Within ML-HSE, Br7 Ca2 Cs3 (101) in I4/mmm, tetragonal (from the bulk band edges) is found to have a VBM depth below vacuum of 6.90 eV.